# Output of a DFT surrogate for real and hypothetical materials (not first-principles results)

Calculations on Ca<sub>2</sub>In<sub>6</sub>Bi (P-62m) with ML-r²SCAN yield an estimated VBM–CBM gap of 0.00 eV. With ML-GW (G0W0 from r2SCAN), we obtain for Sc2CdGa4As4Se4 (Cc) an estimated VBM–CBM gap of 2.02 eV. With ML-r²SCAN, we obtain for the (001) surface of Ba4PoO6 (I4/m) an ionization potential (IP) of 3.07 eV. With ML-r2SCAN+rVV10, we obtain for B<sub>45.5</sub>O<sub>27.3</sub>N<sub>27.3</sub> glass (remark: a learned potential made the glass) a Young modulus of 89 GPa. Calculations on amorphous Hf85Co15 oxide with ML-r2SCAN with HSE06's shift (remark: a learned potential made the glass; this method failed a lab check) yield an estimated optical gap E<sub>opt</sub> from Tauc extrapolation of 4.50 eV. Calculations on Sr6Ca6HfScGe2 (P4/mmm) with ML-r²SCAN yield an enthalpy of formation of -0.14 eV atom⁻¹. Calculations on the junction between gallium arsenide and AlP<sub>0.75</sub>As<sub>0.25</sub>, coherently strained to (001)-oriented GaP with ML-HSE06 + SOC (remark: this method failed a lab check) yield a barrier height for electrons going from GaAs to AlAs<sub>0.25</sub>P<sub>0.75</sub> of -0.54 eV. Calculations on Si<sub>26.8</sub>Hf<sub>5.9</sub>Sr<sub>4</sub>O<sub>51.3</sub>N<sub>12</sub> glass with ML-r2SCAN+rVV10 (remark: a learned potential made the glass) yield a per-atom formation energy of -2.73 eV atom⁻¹.